Surrogate-model predictions

hexagonal AlN(11-20) grown on tetragonal MnF2(100); surrogate r2SCAN+rVV10; W_sep 1.77 J m-2
monoclinic Cu2SnS3(010) grown on sulvanite-type Cu3VSe4(110); surrogate r2SCAN+rVV10; W_sep 0.87 J m-2
Fm-3m TaN(100) on P4/mmm PdHg(110); surrogate r2SCAN+rVV10; W_sep 1.83 J m-2
trigonal Te(10-10) grown on cubic LuNiSb(100); surrogate r2SCAN+rVV10; W_sep 1.5 J m-2
hexagonal Cd(10-11) grown on cubic PbS(110); surrogate r2SCAN+rVV10 (remark: this method failed a lab check: work of separation); W_sep 0.71 J m-2
W(110) on LaGaO3(120) (orthorhombic perovskite structure); surrogate r2SCAN+rVV10 (remark: this method failed a lab check: a work of adhesion's change between two substrates); W_sep 2.06 J m-2
I4/mmm WSi2(110) on P4/mbm V3B2(110); surrogate r2SCAN+rVV10; W_sep 5 J m-2
Fm-3m YH2(111) on P42/mnm MoO2(101); surrogate r2SCAN+rVV10; W_sep 2.39 J m-2